Neural-network predictions for known or invented materials (not calculations):

crystal	symmetry	case	method	surface energy γ [J/m²]
Mg$_{5}$B$_{4}$	R$\bar{3}$m	(0001) surface	ML-r²SCAN	0.74